Output of a DFT surrogate for known or invented materials (not simulated directly):

Mo1 V2 (001) (space group Cmme); ML-r2SCAN; work function Φ 4.63 eV
amorphous Si73Ta20Sc7 oxide; an ML model of a learned potential; volumetric mass density 3.24 g/cm3